Rough figures, taken from calculations and perturbed at random.

The n-SBH change obtained with approximate r2SCAN (Ansatz, on VASP's structure) for As for Si in plane 3 (site 1, with 4 Si as neighbours) at a contact of amorphous Mo0.33Si0.67 on Si, sample 1 is about -0.42 eV.
Checked the approximate PBE0 ε(+2/0) − E$_{v}$ for F on O's site next to Hf on Y's site in cubic Y2O3 (Ia-3) and got about 5.7 eV.
Density functional theory with approximate HSE06 puts the migration barrier for 3D diffusion for migration of the As$_{Si}$–V$_{Si}$ pair in Si (No. 227, diamond-cubic, singly negative, unpaired electrons: 2) (remark: If the spin changes on the way, to 0 unpaired electrons, the barrier in r2SCAN could be as low as 1.15 eV; If the spin changes on the way, to 0 unpaired electrons, the barrier in HSE06 could be as low as 1.19 eV) at 1.9 eV.
The approximate r²SCAN result for the intergranular segregation free energy of cobalt in tantalum at 750 K is about -1.2 eV.
Approximate HSE06 | a copper interstitial in α-Al$_{2}$O$_{3}$ | E$_{c}$ − ε(+2/+1) | 5.51 eV
Based on approximate r²SCAN, the migration barrier for 3D diffusion for antimony interstitial migration in InP (No. 216, zinc-blende, singly positive) is estimated at 1.26 eV.
Approximate r²SCAN | indium interstitial migration in HfO$_{2}$ (No. 14, monoclinic, triply positive) | 3D migration energy E$_{m}$ (upper bound) | 2.57 eV
Based on approximate r²SCAN, the vacancy formation energy E$_{f}$ for migration of the Al$_{Ru}$–V$_{Ru}$ pair in Ru (No. 194, hcp) is estimated at about 2.97 eV.
Based on approximate r²SCAN, the E$_{seg}$,min for Sb in hcp Co at 600 K is estimated at about -0.5 eV.
If you need the peak energy of the highest guest-atom jump for migration of the W$_{Hf}$–V$_{Hf}$ pair in HfO$_{2}$ (No. 29, polar orthorhombic, doubly negative), approximate HSE06 gives about 1.9 eV.
Here the binding energy E$_{b}$ (> 0 is attractive) for neutral defects for Ca on Al's site next to Ca on Al's site in alpha-Al2O3 (R-3c) is given by approximate HSE06 as about 1.0 eV.
The approximate r2SCAN+rVV10 with HSE06 band edges number for the valence band offset (bottom layer relative to the top layer) of a vertical Bi$_{2}$Te$_{3}$/ZrNI heterostructure of monolayers (remark: this method failed a lab check: barrier for holes) is 0.28 eV.
Within the approximate HSE06 approximation, the impurity energy at the interface relative to the Si interior for S substituting for Ge or Si at the Ge/Si(001) heterointerface (1.69×10¹⁴ cm⁻²) takes the value about -0.04 eV.
The table lists the approximate r2SCAN+rVV10 with HSE06 band edges conduction band offset (film relative to the substrate) for a film of AlAs(111)A [F$\bar{4}$3m] on PbBr$_{2}$(001) [Pnma] as -0.4 eV.
